According to ML-r2SCAN, the (101) surface plane of dithorium trisulfide (Th₂S₃) (space group No. 62) has a r²SCAN adsorption energy of H of -1.09 eV.

According to ML-r2SCAN, a Cd₈S₈SrTe(21̄1̄2) slab (space group No. 162) has an ionization energy of 5.13 eV.

At the ML-r2SCAN level, the a-SiO₂/a-HfO₂ interface with Y–Sm oxide interlayer (cation ratio 50:50) (remark: a learned potential made the glass; this method failed a lab check; the HfO2 is largely crystalline) shows a V_th shift of -0.452 V.

At the ML-r2SCAN level, a crystalline Mo₃Ta electrode on a-Al₂O₃, interfacial oxygen 2 nm⁻² (remark: a learned potential made the glass; this method failed a lab check) shows an effective workfunction Φ_eff of 4.23 eV.

At the ML-r2SCAN+rVV10 level, Ru₄S₂Se (space group No. 63) shows an ω_p of 2.63 eV.

At the ML-r2SCAN+rVV10 level, AlTaO₄(001) on top of trigonal GeO₂(101̄0) (remark: this method failed a lab check) shows an ideal work of separation (W_sep) of 2.86 J m⁻².

At the ML model of a dielectric-dependent hybrid with spin–orbit coupling level, SrHf0.5Sn0.5O3/NaTa0.5Sb0.5O3 on BaSn0.75Ti0.25O3(001) (remark: this method failed a lab check) shows an electron barrier from the first layer into the second layer of -2.03 eV.

According to ML-r2SCAN+rVV10, amorphous Hf63Zr20Ga17 oxynitride with 50% N (remark: a learned potential made the glass) has a dens. of 8.48 g/cm^3.